Predictions of a model fitted to DFT for possibly hypothetical materials (not calculations):

| compound | functional | density [g/cm³] |
|---|---|---|
| Al2O3-SiO2-Sc2O3 glass (40.3 mol% Al2O3 and 14.7 mol% Sc2O3, balance SiO2) | an ML model of a learned potential | 2.8 |
| amorphous Ga17Se83 | an ML model of a learned potential | 4.3 |
| Ge0.7Ti0.3O2 glass | an ML model of a learned potential | 3.4 |
| Ga48Te30S22 glass | an ML model of a learned potential | 4.6 |
| La2O3-Y2O3-SiO2 glass (27.4 mol% Y2O3 and 23 mol% SiO2, balance La2O3) | an ML model of a learned potential | 5.4 |
| Te61Ge24Si11Sb4 glass | an ML model of a learned potential | 5.0 |
| amorphous Ge42Se41Te17 | an ML model of a learned potential | 4.7 |
| AlO1.25N0.17 glass | an ML model of a learned potential | 3.0 |